Estimates, from a fitted model

For each compound: ML-estimated enthalpy of formation from the elements [eV atom⁻¹]; ML-estimated volume per atom [Å³]
barium ozonide = -0.8, 15.70
Cs2RbGdCl6 = -2.5, 36.3
SrO3H4 = -1.7, 9.52
TiNi2 = -0.37, 12.41
Tb3.64Zr1.36Ga3 = -0.62, 24.2
CrH6Li2O7P = -1.7, 9.15
MnIr3 = -0.19, 13.85
RuP2O7 = -2.0, 12.33